Task: estimate the ML-r2SCAN+rVV10 with HSE06 band edges result for Pm-3m NbRh3(110) on P63/mmc WS2(0001) (remark: this method failed a lab check).
Answer: Schottky barrier height for electrons 0.63 eV

Q: What does ML-r2SCAN+rVV10 with HSE06 band edges give for tetragonal ZrSiS(001) on an orthorhombic Ba5Sb4(100) substrate (remark: this method failed a lab check)?
A: The Schottky barrier height for electrons is 0.37 eV.

Q: What does ML-r2SCAN+rVV10 with HSE06 band edges give for cubic Ir(111) on an orthorhombic Zn2SnO4(100) [spinel (110)] substrate (remark: this method failed a lab check)?
A: The Schottky barrier height for electrons is 0.53 eV.

Task: estimate the ML-r2SCAN+rVV10 with HSE06 band edges result for hexagonal RhTe(10-10) on a tetragonal InGaP2(100) [zincblende (110)] substrate (remark: this method failed a lab check).
Answer: Schottky barrier height for electrons 0.92 eV

Task: estimate the ML-r2SCAN+rVV10 with HSE06 band edges result for R-3m Bi(0001) on P2/c LuTaO4(010) (remark: this method failed a lab check).
Answer: Schottky barrier height for electrons 1.10 eV

Q: What does ML-r2SCAN+rVV10 with HSE06 band edges give for cubic BaMoO3(100) on a tetragonal Ba4As2O(110) substrate (remark: this method failed a lab check)?
A: The Schottky barrier height for electrons is 0.52 eV.

Task: estimate the ML-r2SCAN+rVV10 with HSE06 band edges result for rhombohedral PtTe(0001) on a monoclinic Y2SiO5(11-1) substrate (remark: this method failed a lab check).
Answer: Schottky barrier height for electrons 3.95 eV

Q: What does ML-r2SCAN+rVV10 with HSE06 band edges give for tetragonal NbRu(110) on a tetragonal Zr3GeO8(101) substrate (remark: this method failed a lab check)?
A: The Schottky barrier height for electrons is 1.29 eV.

Task: estimate the ML-r2SCAN+rVV10 with HSE06 band edges result for cubic Ag(100) on a tetragonal K2HgO2(001) substrate, lattice match 2 (remark: this method failed a lab check).
Answer: Schottky barrier height for electrons 2.45 eV

Q: What does ML-r2SCAN+rVV10 with HSE06 band edges give for hexagonal Ru(10-10) on a cubic InAs(110) substrate (remark: this method failed a lab check)?
A: The Schottky barrier height for electrons is -0.48 eV.

Q: What does ML-r2SCAN+rVV10 with HSE06 band edges give for Pm-3m FeCo(110) on I-42d ZnSiAs2(101) (remark: this method failed a lab check)?
A: The Schottky barrier height for electrons is 1.22 eV.

Task: estimate the ML-r2SCAN+rVV10 with HSE06 band edges result for hexagonal NiAs(10-10) on a monoclinic LaNbO4(010) substrate (remark: this method failed a lab check).
Answer: Schottky barrier height for electrons 1.88 eV

Q: What does ML-r2SCAN+rVV10 with HSE06 band edges give for Pm-3m YAg(110) on R-3 CaPtF6(01-12) (remark: this method failed a lab check)?
A: The Schottky barrier height for electrons is 1.19 eV.

Task: estimate the ML-r2SCAN+rVV10 with HSE06 band edges result for tetragonal In(110) on a cubic ThO2(110) substrate (remark: this method failed a lab check).
Answer: Schottky barrier height for electrons 2.21 eV

Task: estimate the ML-r2SCAN+rVV10 with HSE06 band edges result for rhombohedral B13C2(01-12) on an orthorhombic PbZrO3(001) substrate, lattice match 2 (remark: this method failed a lab check).
Answer: Schottky barrier height for electrons 0.65 eV

Q: What does ML-r2SCAN+rVV10 with HSE06 band edges give for cubic InTe(100) on a rhombohedral Ba3Nb2O8(0001) substrate (remark: this method failed a lab check)?
A: The Schottky barrier height for electrons is 3.81 eV.